Estimates from a network trained on simulations

At the ML-r2SCAN+rVV10 level, a-In<sub>28</sub>Se<sub>65</sub>Te<sub>7</sub> (remark: a learned potential made the glass) shows a mass per unit volume of 5.3 g/cc.

According to ML-r2SCAN+rVV10, a-Si<sub>0.54</sub>B<sub>0.29</sub>Al<sub>0.1</sub>Na<sub>0.07</sub>O<sub>1.7</sub> (remark: a learned potential made the glass) has a mass per unit volume of 2.2 g/cc.

According to ML-r2SCAN+rVV10, a-Ge<sub>28</sub>S<sub>7</sub>Si<sub>5</sub>Te<sub>60</sub> (remark: a learned potential made the glass) has a mass per unit volume of 5.0 g/cc.

According to ML-r2SCAN+rVV10, melt-quenched amorphous 65SrO-35MgO (mol%) (remark: a learned potential made the glass) has a mass per unit volume of 4.1 g/cc.